Estimated by a model fitted to DFT

Task: estimate the ML-estimated HSE result for the vacancy-Mn pair (V(Si)–Mn(Si)) in 3C-SiC.
Answer: pairing energy (Mn(Si)• + V(Si)× -> (Mn(Si)–V(Si))•, positive = bound) 0.65 eV

Q: What does ML-HSE give for the Li-Be pair (Li(i)–Be(Hf)) in m-HfO2?
A: The pairing energy (Fermi energy at the conduction band edge, positive = bound) is 1.27 eV.